Estimates, from a fitted model

For each compound: ML-estimated polycrystalline bulk modulus [GPa]; ML-estimated Debye temperature Θ_D [kelvin]; ML-estimated thermal conductivity [W m⁻¹ K⁻¹]; ML-estimated heat of formation [eV/at.]
La2As 62 237 5.2 -1.15
Si0.97Ge0.03 94 605 48.5 -0.06
ScCu2O4 166 515 4.76 -1.88
filled beta-Mn-type Mo3Pt2N 380 402 6.4 -0.35
Sc2TeS4 46.5 289 1.90 -1.52
RbTeCl5 11.5 145 0.472 -1.17
Zr3GaN 148 404 16.2 -1.16
Rh3Tl2O2 94 220 10.6 -0.49